crystal  functional  remark  angle of contact [deg]
TiAl(101) on BeAl2O4(100) (olivine structure)  ML-r²SCAN+rVV10  this method failed a lab check  97
Mg(0001)–Ti-terminated PbTiO3(100) interface  ML-r²SCAN+rVV10  this method failed a lab check  41
Pb(111) on NbC(001) (rock salt structure)  ML-r²SCAN+rVV10  this method failed a lab check  0
Cr(110)–Si-terminated La2SiO5(010) interface  ML-r²SCAN+rVV10  this method failed a lab check  124